# A fitted model's guesses for possibly hypothetical materials (not calculations)

We ran ML-r2SCAN+U on Ba$_{3}$Sb$_{2}$Te$_{8}$ (space group C2, no. 5) (remark: without LO-TO splitting) and found that its highest-frequency Γ mode without LO–TO splitting is 175 cm⁻¹.

When Hg$_{2}$Sn$_{3}$Se$_{8}$ (mercury tin selenide) (space group C2/m, no. 12) is calculated with ML-r2SCAN+rVV10 (remark: without LO-TO splitting), the highest-frequency Γ mode without LO–TO splitting is 234 cm⁻¹.

When BaSb2B4O12 (space group C2/c) is calculated with ML-r²SCAN (remark: without LO-TO splitting), the highest-frequency Γ mode without LO–TO splitting is 1415 cm⁻¹.

When Na$_{3}$Tl$_{2}$AlO$_{6}$ (sodium thallium aluminum oxide) (space group C2/m, no. 12) is calculated with ML-r2SCAN+U (remark: without LO-TO splitting), the highest-frequency Γ mode without LO–TO splitting is 557 cm⁻¹.